Estimates, from a fitted model

For each compound: ML-estimated index of refraction; ML-estimated enthalpy of formation [eV/at.]; ML-estimated characteristic Debye temperature [K]
Ba9Sb8Cl10O16, 1.92 -2.3 220
ErRb3Cl6, 1.55 -2.4 165
PH4VO3, 1.83 -1.3 410
PrNdO3, 2.13 -3.7 377
Sr0.89Zn0.11F2, 1.45 -4.0 367
CuZnGd2O5, 2.18 -2.7 376
ScTmO3, 2.06 -3.9 511
CaIF, 1.85 -3.0 207